Task: estimate the ML-r2SCAN result for amorphous (In2O3)0.71(Ga2O3)0.17(Ta2O5)0.12 (remark: a learned potential made the glass).
Answer: εs 16.5

Task: estimate the ML-r2SCAN result for amorphous Fe40Zn37Sn23 oxide (remark: a learned potential made the glass).
Answer: εs 14.5

Task: estimate the ML-r2SCAN result for amorphous (TiO2)0.92(BaO)0.08 (remark: a learned potential made the glass).
Answer: εs 29.7

Q: What does ML-r2SCAN give for amorphous Ge32As13Te47Se8 (at.%) (remark: a learned potential made the glass)?
A: The εs is 21.9.

Q: What does ML-r2SCAN give for amorphous Ge46As27Te27 (at.%) (remark: a learned potential made the glass)?
A: The εs is 25.9.

Task: estimate the ML-r2SCAN result for amorphous Mg33Te60Se7 (at.%) (remark: a learned potential made the glass).
Answer: εs 17.5

Q: What does ML-r2SCAN give for amorphous (Ta2O5)0.61(B2O3)0.39 (remark: a learned potential made the glass)?
A: The εs is 12.5.

Q: What does ML-r2SCAN give for amorphous Hf0.63La0.31Ge0.06O1.123N0.481 (remark: a learned potential made the glass)?
A: The εs is 22.8.

Task: estimate the ML-r2SCAN result for amorphous (SiO2)0.794(ZrO2)0.093(HfO2)0.082(Sc2O3)0.031 (remark: a learned potential made the glass).
Answer: εs 5.68

Task: estimate the ML-r2SCAN result for amorphous Hf0.46Al0.34Sc0.2O0.692N0.692 (remark: a learned potential made the glass).
Answer: εs 19.3

Q: What does ML-r2SCAN give for amorphous (Y2O3)0.609(In2O3)0.13(MgO)0.261 (remark: a learned potential made the glass)?
A: The εs is 17.3.

Task: estimate the ML-r2SCAN result for amorphous Ge23Al18Se59 (remark: a learned potential made the glass).
Answer: εs 12.2

Q: What does ML-r2SCAN give for amorphous Ge18As28B54 (at.%) (remark: a learned potential made the glass)?
A: The εs is 16.0.

Task: estimate the ML-r2SCAN result for amorphous (Y2O3)0.39(ZrO2)0.529(Nb2O5)0.081 (remark: a learned potential made the glass).
Answer: εs 21.5

Task: estimate the ML-r2SCAN result for amorphous H50Si50 (1.960 g/cc) (remark: a learned potential made the glass).
Answer: εs 9.9

Q: What does ML-r2SCAN give for amorphous (MgO)0.851(Nb2O5)0.149 (remark: a learned potential made the glass)?
A: The εs is 14.9.